Machine-learning estimates, not calculations

formula, functional, remark, result
Ga(010)–OsB2(210) interface, surrogate r2SCAN+rVV10, "this method has passed no lab check, and failed one on pairs that react", ideal work of separation (W_sep) 2.4 J/m²
MoC(10-11) grown on KCl(110), surrogate r2SCAN+rVV10, this method failed a lab check: work of separation, separation work 0.6 J/m²
RuB2(001) grown on Mo5Si3(110), surrogate r2SCAN+rVV10, -, separation work 4.8 J/m²
AlSb(110) grown on BaF2(110), surrogate r2SCAN+rVV10, -, separation work 1 J/m²
R-3m Y2C(0001) on P6/mmm YCu5(0001), surrogate r2SCAN+rVV10, -, separation work 2.6 J/m²
MgBe2N2(10-11) grown on NdOBr(001), surrogate r2SCAN+rVV10, -, separation work 0.3 J/m²
Fd-3m Y2Ti2O7(110) on I41/a ZrGeO4(001), surrogate r2SCAN+rVV10, -, separation work 0.9 J/m²
P63/mcm Y5Si3(0001) on R-3m RbSmSe2(0001), surrogate r2SCAN+rVV10, this method failed a lab check: work of separation, separation work 0.9 J/m²
K(100) grown on BaHCl(001), surrogate r2SCAN+rVV10, this method failed a lab check: work of separation, separation work 0.2 J/m²
P21/c Co2Al9(001) on P-3m1 TiSe2(0001), surrogate r2SCAN+rVV10, -, separation work 1.1 J/m²
Pt(001) on B-ended AlB2(0001) (aluminium diboride structure), surrogate r2SCAN+rVV10, "this method has passed no lab check, and failed one on pairs that react", ideal work of separation (W_sep) 3.8 J/m²
Ba(110) on TaB(101) (CrB structure), surrogate r2SCAN+rVV10, "this method has passed no lab check, and failed one on pairs that react", ideal work of separation (W_sep) 1.8 J/m²
C2/m NbTe2(20-1) on R-3m Bi2Te2Se(0001), surrogate r2SCAN+rVV10, this method failed a lab check: work of separation, separation work 0.3 J/m²
Fm-3m Ca(111) on Pm-3m TiRu(111), surrogate r2SCAN+rVV10, -, separation work 2.7 J/m²
P6222 TaGe2(0001) on Im-3m Li(111), surrogate r2SCAN+rVV10, -, separation work 2.1 J/m²
HfN(100) grown on W2C(010), surrogate r2SCAN+rVV10, -, separation work 3.5 J/m²
Os(0001)–CaWO4(001) interface, surrogate r2SCAN+rVV10, this method failed a lab check: a work of adhesion's change between two substrates, ideal work of separation (W_sep) 0.9 J/m²
RbAu(110) grown on LaInO3(001), surrogate r2SCAN+rVV10, -, separation work 1 J/m²
Pd(111)–Si-terminated RuSi(111) interface, surrogate r2SCAN+rVV10, "this method has passed no lab check, and failed one on pairs that react", ideal work of separation (W_sep) 4.3 J/m²
ZnGeN2(010) grown on GaP(100), surrogate r2SCAN+rVV10, -, separation work 1.9 J/m²
Fm-3m HfN(100) on R-3c InF3(11-20), surrogate r2SCAN+rVV10, this method failed a lab check: work of separation, separation work 2.9 J/m²
GdTaO4(010) grown on GdNbO4(010), surrogate r2SCAN+rVV10, -, separation work 2 J/m²
Al(110) grown on WSi2(110), surrogate r2SCAN+rVV10, -, separation work 2.6 J/m²
SrNbO3(010) grown on Ge(100), surrogate r2SCAN+rVV10, this method failed a lab check: work of separation, separation work 1.8 J/m²